{"formula": "Pd5Cd", "sg": "C2/m", "xc": "ML-PBEsol+SOC", "phonon-limited resistivity at 300 K [μΩ cm]": 12.7}
{"formula": "AgScSe2", "sg": "R-3m", "xc": "ML-HSE06", "predicted band gap [eV]": 1.72}
{"formula": "AlSb/In0.75Al0.1875Ga0.0625As interface on a (001) In0.875Al0.125As substrate", "xc": "ML-HSE06+SOC", "remark": "this method failed a lab check", "electron barrier from the first layer into the second [eV]": -1.05}
{"formula": "(100) Zr7SiN8 surface", "sg": "Fm-3m, No. 225", "xc": "ML-RPBE", "adsorption energy of Cl by RPBE [eV]": -1.95}
{"formula": "LaPt2 deposited on BP(001)", "xc": "ML-r2SCAN", "interface energy [J/m²]": 0.56}
{"formula": "amorphous Ta58Y29B13 oxynitride with 50% N", "xc": "ML-r²SCAN+rVV10", "remark": "a learned potential made the glass", "density [g/cm³]": 7.46}
{"formula": "Al with Te in solid solution (400 K)", "xc": "ML-r2SCAN", "free energy of segregation to grain boundaries [eV]": -1.10}
{"formula": "Ta(110) coating on SnO2(110)", "xc": "ML-r²SCAN+rVV10 with HSE06 band edges", "electron barrier [eV]": -0.49}
{"formula": "glassy Y0.54Si0.46O1.73", "xc": "ML-r²SCAN with HSE06's shift", "remark": "a learned potential made the glass; this method failed a lab check", "predicted Tauc gap [eV]": 6.18}
{"formula": "Hg6Sb5Br7", "sg": "Pa-3, No. 205", "xc": "ML-r²SCAN+rVV10", "predicted band gap [eV]": 1.70}
{"formula": "KCs4TlPO4F", "sg": "P213", "case": "(210) surface, from the bulk band edges", "xc": "ML-r2SCAN", "ionization energy [eV]": 2.67}
{"formula": "glassy Si0.68La0.32O1.84", "xc": "ML-r²SCAN with HSE06's shift", "remark": "a learned potential made the glass; this method failed a lab check", "predicted Tauc gap [eV]": 6.53}
{"formula": "Ta4Rh3Pd", "sg": "Pmmm", "xc": "ML-r2SCAN", "plasma frequency [eV]": 6.64}
{"formula": "amorphous Ti87Ni13 oxide", "xc": "ML-r²SCAN+rVV10", "remark": "a learned potential made the glass", "Young's modulus [GPa]": 123}
{"formula": "RuAl(110) coating on MgWO4(−111)", "xc": "ML-r²SCAN+rVV10 with HSE06 band edges", "electron barrier [eV]": 0.91}
{"formula": "Zn(0001)–ML BiOI interface", "xc": "ML-r²SCAN+rVV10", "unrelaxed work of separation [J/m²]": 0.32}